{"compound": "TiNa4O4(131)", "space_group": "#63", "method": "ML-r²SCAN", "surface energy γ [J m-2]": 0.66}
{"compound": "amorphous In51Ge38Zr11 oxide", "method": "ML-r2SCAN+rVV10", "remark": "a learned potential made the glass", "Young modulus [GPa]": 98}